* SrCo2(AsO4)2 [R-3], (01-12) surface, from the bulk band edges: ML-hybrid DFT (HSE06) ionization energy 7.10 eV
* TlPbO2Br(10-1) [P21/m], from the bulk band edges: ML-DFT (r2SCAN) ionization energy 6.13 eV
* copper pyrophosphate (Cu2P2O7) [C2/m], (110) surface, from the bulk band edges: ML-r2SCAN+U ionization energy 7.11 eV
* KTe3(100) [P-421m], from the bulk band edges: ML-r2SCAN+rVV10 ionization energy 5.31 eV
* GaAlP2(120) [Pna21], from the bulk band edges: ML-DFT (r2SCAN) ionization energy 5.66 eV
* LiYMo6S8 [P-1], (1-21) surface, from the bulk band edges: ML-hybrid DFT (HSE06) ionization energy 5.52 eV
* AgNbO3 [P4/mbm], (100) surface, from the bulk band edges: ML-DFT (r2SCAN) ionization energy 6.24 eV
* SrSi2B2O8(110) [Pnma], from the bulk band edges: ML-hybrid DFT (HSE06) ionization energy 8.51 eV
* ZnP2F12(001) [P-1], from the bulk band edges: ML-r2SCAN+rVV10 ionization energy 10.72 eV
* scheelite scandium phosphate(101), from the bulk band edges: ML-DFT (r2SCAN) ionization energy 7.19 eV
* SbAsS3(001) [Cmc21], from the bulk band edges: ML-r2SCAN+rVV10 ionization energy 5.52 eV
* LiAgBAuS4(100) [Pmn21], from the bulk band edges: ML-r2SCAN+rVV10 ionization energy 5.66 eV
* C9H11Al2BrO13(010) [P-1], from the bulk band edges: ML-hybrid DFT (HSE06) ionization energy 7.29 eV
* calcium metagermanate (CaGeO3) [P-1], (010) surface, from the bulk band edges: ML-hybrid DFT (HSE06) ionization energy 7.08 eV
* InGeTe3 [P6322], (10-10) surface, from the bulk band edges: ML-hybrid DFT (HSE06) ionization energy 5.45 eV
* BiInS3(100) [Pnma], from the bulk band edges: ML-r2SCAN+rVV10 ionization energy 6.37 eV
* Sn5O2(NO4)2 [P-1], (010) surface, from the bulk band edges: ML-DFT (r2SCAN) ionization energy 5.91 eV
* CuAl2H8(010) [P21/c], from the bulk band edges: ML-hybrid DFT (HSE06) ionization energy 7.02 eV
* YMnTeO6(001) [C2/c], from the bulk band edges: ML-hybrid DFT (HSE06) ionization energy 5.33 eV
* niobium oxynitride (NbON) [C2/m], (010) surface, from the bulk band edges: ML-DFT (r2SCAN) ionization energy 6.46 eV
* K2Cu4O3 [I4/mmm], (110) surface, from the bulk band edges: ML-hybrid DFT (HSE06) ionization energy 3.81 eV
* strontium aluminate (SrAl2O4) [Pnma], (010) surface, from the bulk band edges: ML-hybrid DFT (HSE06) ionization energy 6.30 eV
* Sr2TmGaSe5(010) [Cmc21], from the bulk band edges: ML-r2SCAN+rVV10 (remark: 4f levels left out) ionization energy 6.28 eV
* Ca2GeS4(111) [P21], from the bulk band edges: ML-DFT (r2SCAN) ionization energy 5.99 eV